Machine-learning estimates, not calculations

[ML-estimated HSE06] monoclinic HfO₂, Li interstitial next to substitutional Se on the O site: binding energy (positive if they attract) (between neutral defects) = 0.29 eV